Surrogate-model predictions for real and hypothetical materials (not simulated directly).

AlBaGa2TiZn in Pnma, orthorhombic | ML-r2SCAN | elastic stiffness C44: 45.5 GPa
Cu2GaHgS3Te in Cm, monoclinic | ML-r2SCAN | elastic stiffness C44: 28.7 GPa
Al3Tc5V in P63/mcm, hexagonal | ML-r2SCAN | elastic stiffness C44: 88.0 GPa
Be3Cu4Fe2Rh3Sc12 in P1, triclinic | ML-r2SCAN | elastic stiffness C44: 41.0 GPa
AgAu6CuSr4 in Fm-3m, cubic | ML-r2SCAN | elastic stiffness C44: 14.3 GPa
AuNiPtSc in F-43m, cubic | ML-r2SCAN | elastic stiffness C44: 67.1 GPa
MgNi3Si2 in Imma, orthorhombic | ML-r2SCAN | elastic stiffness C44: 79.4 GPa
Ni3Eu2 in R32 | ML-r2SCAN | elastic stiffness C44: 27.6 GPa
Au4Cu4Sr3 in Immm, orthorhombic | ML-r2SCAN | elastic stiffness C44: 20.6 GPa
InRu2Y2 in Cmmm, orthorhombic | ML-r2SCAN | elastic stiffness C44: 40.3 GPa
BaRbFeF6 in Pm | ML-r2SCAN+U | elastic stiffness C44: 21.7 GPa
Nb2Ru3In in P4/mmm | ML-r2SCAN | elastic stiffness C44: 81.0 GPa
Al3GdTl3 in P1, triclinic | ML-r2SCAN | elastic stiffness C44: 20.3 GPa
BiC2NaO6 in Pmc21, orthorhombic | ML-r2SCAN | elastic stiffness C44: 23.1 GPa
BaLaAlSiO6 in F-43m | ML-r2SCAN | elastic stiffness C44: 160.3 GPa
AuCa4Cu2Rh in Pm, monoclinic | ML-r2SCAN | elastic stiffness C44: 26.1 GPa
B4HoV in P6/mmm, hexagonal | ML-r2SCAN | elastic stiffness C44: 220.4 GPa
CaGeNi4 in Cmmm, orthorhombic | ML-r2SCAN | elastic stiffness C44: 61.2 GPa
As4HfTh3 in P3m1, trigonal | ML-r2SCAN | elastic stiffness C44: 79.4 GPa
C4Hf2NbSc in I4mm, tetragonal | ML-r2SCAN | elastic stiffness C44: 177.5 GPa
Sr2AcNbO6 in P21/c | ML-r2SCAN | elastic stiffness C44: 54.2 GPa
AgBe2GaSe4 in I-42m, tetragonal | ML-r2SCAN | elastic stiffness C44: 40.1 GPa
Al7As14Ba2BiGa7 in Fmm2, orthorhombic | ML-r2SCAN+rVV10 | elastic stiffness C44: 32.3 GPa
O4U3 in Cmmm, orthorhombic | ML-r2SCAN+rVV10 | elastic stiffness C44: 53.8 GPa